{"formula": "Na (110)/C (0001) (graphite structure) stack", "xc": "ML-r²SCAN+rVV10", "remark": "this method failed a lab check", "reversible work per unit area to separate the interface into two free surfaces [J/m2]": 0.46}
{"formula": "ML BiOCl/Pb (110) interface", "xc": "ML-r²SCAN+rVV10", "unrelaxed interfacial cleavage energy [J/m2]": 0.28}